Learned estimates of DFT results.

Compound; Symmetry; Functional; G-modulus [GPa]
Nb₃IrC₂; P4₂/mcm; ML-r2SCAN; 122
Ni₁₂IrOs₃Rh₂; Cm; ML-r2SCAN; 117
Sr₂SnSe₂S₂; Ama2; ML-r2SCAN; 18
La4Ni2In5; P2/m; ML-r2SCAN; 24
Ba₅B₄TeO₁₄; P4/mnc; ML-r2SCAN; 32
Hf4Ti2Mn15; I4/mmm; ML-r2SCAN; 78
LaMnAgGe2; I-4m2; ML-r2SCAN; 48
Mg₃Ta₅; P3m1; ML-r2SCAN; 42
Ba₃CdO₄; P-3m1; ML-r²SCAN+rVV10; 25
Eu₂O(OH)₂; P-3m1; ML-r2SCAN; 29
Be₃Mn₄Ge₃O₁₂Se; P-43n; ML-r²SCAN+U; 41
K₇Sr₅Cu₇O₁₂; Amm2; ML-r²SCAN+U; 26
TaNSe; R-3m; ML-r²SCAN+rVV10; 34
MnCoRuSn; F-43m; ML-r2SCAN; 84
Sc₅TiSn₃Pd; P3m1; ML-r2SCAN; 42
SrSn₁₁Pd; C2/m; ML-r2SCAN; 16
RbSnO₂; P2₁/c; ML-r²SCAN+rVV10; 16
TiNbC; P-1; ML-r2SCAN; 91
Y₂VNbGe₂; P-4m2; ML-r2SCAN; 55
La3RuGe; Pnma; ML-r2SCAN; 20
Sr₃In₂P₄; C2/c; ML-r²SCAN+rVV10; 29
Ga₂SbO₆; P4₂/mnm; ML-r2SCAN; 84
PtAs₂; Pa-3; ML-r2SCAN; 99
ZrCu₆Ga₆; Immm; ML-r2SCAN; 72